Machine-learning estimates, not calculations

{"compound": "Pnma YCuS2(001) on R-3m NaInSe2(10-11)", "method": "ML-predicted r²SCAN+rVV10", "work of interfacial separation [J m⁻²]": 0.48}
{"compound": "In(101) (I4/mmm)/BaMoO4(101) (I4_1/a) stack", "method": "ML-predicted r²SCAN+rVV10", "remark": "this method failed a lab check: work of separation", "work of interfacial separation [J m⁻²]": 0.42}
{"compound": "Pnma NiSi(011) on P63/mmc Mg(10-10)", "method": "ML-predicted r²SCAN+rVV10", "work of interfacial separation [J m⁻²]": 2.68}
{"compound": "C(001) (diamond structure)–Rh(001) interface", "method": "ML-predicted r²SCAN+rVV10", "remark": "this method failed its lab check", "work of separation (WoS) [J m⁻²]": 4.01}
{"compound": "Fdd2 Y3Ge5(001) on I4/mmm Gd2BiO2(001)", "method": "ML-predicted r²SCAN+rVV10", "work of interfacial separation [J m⁻²]": 1.95}
{"compound": "Pt2Si(112) (I4/mmm)/NiGe(001) (Pnma) stack", "method": "ML-predicted r²SCAN+rVV10", "work of interfacial separation [J m⁻²]": 2.79}
{"compound": "P4/nmm CaHI(001) on F-43m InSb(100)", "method": "ML-predicted r²SCAN+rVV10", "work of interfacial separation [J m⁻²]": 0.18}
{"compound": "AlO2H(100) (Pnma)/ZrO2(110) (P2_1/c) stack", "method": "ML-predicted r²SCAN+rVV10", "work of interfacial separation [J m⁻²]": 1.03}